Surrogate-model predictions

Q: What does ML-r2SCAN give for Snᵢ diffusion in orthorhombic Si₂N₂O (Cmc2₁) (+2 charge state)?
A: The migration barrier is 0.92 eV.

Q: What does estimated r2SCAN give for Crᵢ diffusion in zinc blende BAs (F4̄3m) (+1 charge state)?
A: The migration barrier is 1.95 eV.

Task: estimate the surrogate HSE06 result for Coᵢ diffusion in hexagonal La₂O₃ (P3̄m1) (+3 charge state).
Answer: migration barrier 1.37 eV

Q: What does estimated r2SCAN give for W migration by the interstitial mechanism in InGaZnO4 (P2/m) (ordered crystalline, charge +2)?
A: The migration barrier is 1.24 eV.

Q: What does ML-r2SCAN give for Inᵢ diffusion in rutile TiO₂ (P4₂/mnm) (+1 charge state)?
A: The migration barrier is 1.2 eV.

Task: estimate the surrogate r2SCAN result for Nb-vacancy-assisted migration of Nb-site La in Nb.
Answer: migration barrier 1.28 eV

Q: What does ML-predicted HSE06 give for Tiᵢ diffusion in tetragonal SnO (P4/nmm) (+1 charge state)?
A: The migration barrier is 1.09 eV.

Task: estimate the surrogate HSE06 result for Si-vacancy-assisted migration of Si-site Au in Si (-1 charge state).
Answer: migration barrier 1.56 eV

Q: What does surrogate r2SCAN give for Seᵢ diffusion in corundum Al₂O₃ (R3̄c) (+6 charge state)?
A: The migration barrier is 4.5 eV.

Task: estimate the ML-predicted HSE06 result for Agᵢ diffusion in zircon-type ZrSiO₄ (I4₁/amd) (neutral).
Answer: migration barrier 0.11 eV

Task: estimate the surrogate HSE06 result for Fe migration by the interstitial mechanism in C (Fd-3m) (diamond-cubic, charge 0).
Answer: migration barrier 1.39 eV

Q: What does ML-r2SCAN give for Sb migration by the interstitial mechanism in GeO2 (P42/mnm) (rutile, charge +5)?
A: The migration barrier is 1.96 eV.